Predictions of a model fitted to DFT for real and hypothetical materials (not calculations)

Within ML-r²SCANh, Li2Ge2Te3 in Cm (remark: without LO-TO splitting) is found to have a highest-frequency Γ mode without LO–TO splitting of 329 cm⁻¹.
SnRaTiSe4 in P4/nbm was studied in ML-r²SCAN+rVV10 (remark: without LO-TO splitting), where its highest-frequency Γ mode without LO–TO splitting equals 357 cm⁻¹.